Surrogate-model predictions

At the ML-HSE06 level, Se on O's site next to Sn on Hf's site in monoclinic HfO2 shows a binding energy (positive if they attract) (Fermi level at mid-gap) of 0.61 eV.

At the ML-predicted r2SCAN level, interstitial Sn [+2] in zinc-blende CdTe shows a migration barrier of 0.87 eV.

At the estimated r2SCAN level, vacancy-assisted Na on Ru sites (with V_Ru) in Ru (hcp) shows an energy barrier for diffusion (excluding formation) of 2.45 eV.

At the surrogate r2SCAN level, vacancy-mediated bismuth diffusion in SiC [F-43m] (3C, on Si's site, paired with a vacancy of Si, charge -2) shows a hopping barrier for long-range diffusion of 3.64 eV.

According to ML-estimated r2SCAN, Sb atom at an interstitial site [0] in GaP (zinc-blende) has a migration enthalpy of 0.8 eV.

According to estimated HSE06, the first-neighbour pair formed by the H_i defect and the Na_i defect in wurtzite AlN [P63mc] (remark: shallow levels aren't counted) has a ε(+2/0) above the valence band maximum of 2.62 eV.

According to surrogate HSE06, Ge on Y's site next to S on O's site in bixbyite Y2O3 has a binding energy of the pair in charge state -3 of 1.26 eV.

At the ML-HSE06 level, P replacing an O atom beside C in place of one Hf atom in HfZrO4 [Pc] (an ordered alloy) (remark: shallow levels aren't counted) shows a ε(+5/+3) measured down from the conduction band edge of 3.37 eV.

At the ML-predicted HSE06 level, the La_Zn-N_Te pair in ZnTe [F-43m] shows a binding energy (positive if they attract) (between neutral defects) of 3.09 eV.

At the ML-HSE level, a defect pair of a vanadium-on-Si substitution and an As-on-Si substitution in zinc-blende SiGe (alloy in an ordered configuration) shows a binding energy of the complex for As_Si• + vanadium_Si× -> (As_Si-vanadium_Si)• (isolated defects minus complex) of 0.06 eV.

At the ML-HSE06 level, S substituting for Se next to substitutional Si on the Zn sublattice in cubic ZnSe shows a pair binding energy (S_Se(0) + Si_Zn(+2) → S_Se–Si_Zn(+2)) of 0.04 eV.

At the ML-predicted HSE06 level, a single Na atom replacing Si immediately neighbouring C substituting for N in beta-Si3N4 [P63/m] shows a complex binding energy for total charge 0 of 2.61 eV.